We used a machine-learned model to estimate what the named method would give for every value below; these are not calculations or measurements. Some random noise has been added.

This section concerns the complex formed by lithium at the silicon position and carbon at the silicon position in zinc blende Si0.5Ge0.5 (modeled as an ordered alloy), whose Eb (neutral pair from neutral constituents, positive if bound) in surrogate HSE06 is -0.03 eV.
The value we adopt for the surrogate HSE06 pairing energy (neutral defects, energy cost of separating the pair) of the B-Hf pair (B_Si–Hf_Si) in Si is about 1.2 eV.
Result for the O_{i}–Ag_{i} pair in zinc blende Si0.5Ge0.5 (an ordered alloy), surrogate HSE06 level, binding energy of the complex (energy released on pairing) for neutral pair from neutral constituents: 0.4 eV.
In the case of C on Ge's site next to P on Si's site in zinc-blende SiGe (F-43m, an ordered alloy), the complex binding energy (neutral pair from neutral constituents, isolated defects minus complex) from surrogate HSE06 is -0.03 eV.
Within the surrogate HSE06 approximation, the E_bind (neutral pair from neutral constituents, isolated defects minus complex) for Sn(Si)-Ca(Si) in zinc-blende SiGe (long-range-ordered alloy) takes the value 0.4 eV.
Estimated sequential binding energy (energy with which the preformed neutral cluster holds one further neutral interstitial) for a single boron interstitial held at a vacancy whose nearest neighbours include three S in Si (surrogate HSE06): 1.7 eV.
For reference, the surrogate HSE06 pair binding energy for neutral pair from neutral constituents (positive if bound) for a substitutional sodium dopant neighboring a substitutional gallium dopant in diamond cubic Si is 0.87 eV.
The trap binding energy (last interstitial only, all species neutral, positive if trapped) that surrogate HSE06 assigns to the complex formed when silver at an interstitial site joins a vacancy with two Sn on neighbouring lattice sites in diamond cubic Si (Fd-3m) is 3.3 eV.
Going by surrogate HSE06, the trap binding energy (last interstitial only, all species neutral, positive if trapped) for an interstitial nitrogen atom held at a cluster of one C substituted next to a vacancy in diamond cubic Si (Fd-3m) should be about 4.8 eV.
In this work, the total vacancy-dopant binding energy for a monovacancy with one As and two Bi substituted in its first shell in diamond-cubic germanium (Fd-3m, #227) (remark: all defects neutral) at the surrogate HSE06 level is 5.03 eV.
